## W₂Nb₃RbS₁₄ (010) surface (Imm2, orthorhombic)
ML-DFT (r2SCAN) results
surface formation energy: 0.08 J m-2

## Zn5Se4S (P3m1), (0001) surface
ML-DFT (r2SCAN) results
surface formation energy: 0.48 J m-2

## β-C₃N₄ (0001) surface
ML-DFT (r2SCAN) results
surface formation energy: 0.46 J m-2

## Co₁₅CrY₈ (0001) surface (R-3m, rhombohedral)
ML-DFT (r2SCAN) results
surface formation energy: 1.50 J m-2

## ZrTaW2 (P3221), (10-13) surface
ML-DFT (r2SCAN) results
surface formation energy: 2.82 J m-2

## Ta₆O (110) surface (C2/m, monoclinic)
ML-DFT-PBEsol results
surface formation energy: 2.67 J m-2

## Be₂Ge₂As₃P (30-1) surface (C2, monoclinic)
ML-DFT (r2SCAN) results
surface formation energy: 1.02 J m-2

## Al₂Sc₃ (100) surface (P4/mbm, tetragonal)
ML-DFT (r2SCAN) results
surface formation energy: 1.39 J m-2

## Be₂SiSe₄ (001) surface (I-42m, tetragonal)
ML-DFT (r2SCAN) results
surface formation energy: 0.54 J m-2

## BiSc₂Te (30-31) surface (P6₃/mmc, hexagonal)
ML-DFT (r2SCAN) results
surface formation energy: 0.77 J m-2

## W₂Lu₂O₉ (101) surface (Cmce, orthorhombic)
ML-r2SCAN+rVV10 results
surface formation energy: 0.74 J m-2

## Ni₁₄ZnAl₂Ta₈Zr₅ (112) surface (P4/nmm, tetragonal)
ML-DFT (r2SCAN) results
surface formation energy: 2.27 J m-2

## YOSe₃ (001) surface (P2₁/c, monoclinic)
ML-r2SCAN+rVV10 results
surface formation energy: 0.40 J m-2

## ThOSe (001) surface (P4/nmm, tetragonal)
ML-DFT (r2SCAN) results
surface formation energy: 0.39 J m-2

## SnIn₃Tm₄O₃ (102) surface (Amm2, orthorhombic)
ML-DFT-PBEsol results
surface formation energy: 0.89 J m-2

## FePu (10-12) surface (P-6m2, hexagonal)
ML-DFT (r2SCAN) results
surface formation energy: 1.26 J m-2